At the ML model of a learned potential level, a-Mg0.62Al0.28Ti0.1O1.24 shows a mass density of 3.08 g/cm^3.
At the ML-DFT-r2SCAN level, TaAl3 in contact with AlN (10-10) shows an interfacial energy γ of 2.23 J m-2.
According to ML-r2SCAN+rVV10, rhombohedral BaLa4SnS8 [R3m, no. 160] (remark: without LO-TO splitting) has a top zone-centre optical mode of 291 cm^-1.
At the ML-r2SCAN+rVV10 with HSE06 band edges level, orthorhombic SrCaSi (100) on a cubic RbAu (110) substrate shows a valence band offset E_v(SrCaSi) − E_v(RbAu) of 0.29 eV.
At the ML-DFT-r2SCAN level, a hexagonal Mg19SiN10Se2(10-10) slab [P63/mmc, no. 194] shows a surface energy σ of 1.13 J m-2.
At the ML-r2SCAN+rVV10 with HSE06 band edges level, cubic TlBr (100) on a tetragonal InGaAs2 (001) [zincblende (100)] substrate shows a valence band offset E_v(TlBr) − E_v(InGaAs2) of -1.36 eV.
At the ML-DFT-r2SCAN level, hexagonal CeAl3 [P63/mmc, no. 194] shows a plasma frequency of 2.62 eV.
According to ML-r2SCAN and r2SCAN+rVV10, tetragonal Mg5TeS4 [I4/m, no. 87] has an ε_s of 16.9.